Within ML-DFT-r2SCAN, amorphous Sc51Si49 oxide (remark: a learned potential made the glass) is found to have a formation energy of -3.27 eV/atom.
Within ML-DFT-HSE06, Ag2 Br2 Cs1 I2 Li1 [I-4] is found to have an estimated bandgap of 3.37 eV.